These calculated values have been blurred a little, so none is exact.

For the unrelaxed W<sub>ad</sub> of crystalline AlTc on amorphous Al2O3 with 4.5 O/nm² between them (remark: a learned potential made the glass), approximate DFT (r2SCAN) yields 2.82 J m⁻².
[approximate DFT (r2SCAN)] The ΔG<sub>seg</sub> at grain boundaries for I solute in Pt at 450 K is -1.13 eV.
System: fluorine diffusing interstitially in zinc-blende BN (-1 charge state) (remark: r2SCAN's barrier changed by -0.42 eV from the smaller supercell to the larger, so it may not be converged in the cell's size); functional: approximate hybrid DFT (HSE06); 3D migration barrier: 1.15 eV.
Turning to a pair made of carbon at the phosphorus position and beryllium at the indium position in InP, the approximate hybrid DFT (HSE06) metastable charge-state transition level (+2/+1) under the CBM amounts to about 0.98 eV.
Approximate r²SCAN+rVV10 with HSE06 band edges predicts the band offset CBM(CdCl<sub>2</sub>) − CBM(Sb<sub>2</sub>Te<sub>2</sub>Se) for CdCl<sub>2</sub>/Sb<sub>2</sub>Te<sub>2</sub>Se bilayer to be 1.1 eV.
Within the approximate DFT (r2SCAN) approximation, the ΔG<sub>seg</sub> at grain boundaries for Hg solute in Au at 650 K takes the value -0.08 eV.
In the approximate DFT (r2SCAN) description of Pt migration by the vacancy mechanism in ZrN (Fm-3m, rock-salt, on Zr's site, paired with a vacancy of Zr), the 3D migration barrier is about 3.5 eV.
This section concerns Si dissolved in Co (hcp) at 850 K, whose grain boundary segregation energy for the lowest-energy site in approximate DFT (r2SCAN) is about -0.15 eV.
In the case of a pair made of an oxygen vacancy and scandium at the hafnium position in ordered Hf<sub>0.5</sub>Zr<sub>0.5</sub>O<sub>2</sub> (Pc, ordered alloy phase), the E<sub>bind</sub> (> 0 is attractive) for neutral defects from approximate hybrid DFT (HSE06) is 3.12 eV.
The approximate DFT (r2SCAN) functional places the charge-state transition level (-1/-3) referenced to the VBM for W on Hf's site in monoclinic HfO2 (P21/c) (remark: some electrons of W_Hf(-3) may be the host's own) at about 5.17 eV.
Approximate DFT (r2SCAN) | Se in place of Ge or Si at the interface of Si0.5Ge0.5 on Si(001) (1.69×10¹⁴ per cm²) (remark: the alloy is an ordered stand-in) | impurity energy at the interface relative to the Si interior | about 0.08 eV
Entry for hydrogen diffusing interstitially in OZn (+1 charge state): approximate hybrid DFT (HSE06) 3D migration barrier = about 0.8 eV.
Using approximate r²SCAN+rVV10 with HSE06 band edges, we find that the band offset CBM(MgAl<sub>2</sub>Se<sub>4</sub>) − CBM(HgI<sub>2</sub>) for MgAl<sub>2</sub>Se<sub>4</sub>/HgI<sub>2</sub> bilayer is 0.58 eV.
Note that the approximate hybrid DFT (HSE06) 3D migration barrier for beryllium diffusing interstitially in Ge (+2 charge state) is about 0.49 eV.
Property: E<sub>bind</sub> (> 0 is attractive) for Fermi level at the conduction band minimum; system: a pair made of an oxygen vacancy and titanium at the zirconium position in monoclinic O<sub>2</sub>Zr (P2<sub>1</sub>/c); approximate hybrid DFT (HSE06) value: about -0.30 eV.
Here the E<sub>bind</sub> (> 0 is attractive) for neutral defects for a pair made of magnesium at the hafnium position and aluminum at the hafnium position in ferroelectric orthorhombic HfO<sub>2</sub> (remark: the host may rearrange around Al_Hf–Mg_Hf(0); the host may rearrange around Mg_Hf(0)) is given by approximate hybrid DFT (HSE06) as about 1.43 eV.
The approximate hybrid DFT (HSE06) E<sub>bind</sub> (> 0 is attractive) for neutral defects for a pair made of magnesium at the hafnium position and lutetium at the hafnium position in monoclinic HfO<sub>2</sub> (remark: the host may rearrange around Lu_Hf–Mg_Hf(0)) is 1.15 eV.
Turning to the Cu interstitial at the interface between Si<sub>0.75</sub>Ge<sub>0.25</sub> and the Si(110) substrate (0.6×10¹⁴ cm⁻²) (remark: the alloy is an ordered stand-in), the approximate DFT (r2SCAN) impurity energy at the interface relative to the Si interior amounts to -0.03 eV.
